Predictions of a model fitted to DFT.

ML-r2SCAN shifted to the HSE06 gap run on GaSnNbO6 (space group P-31c) finished: zero-frequency electronic refractive index = 2.14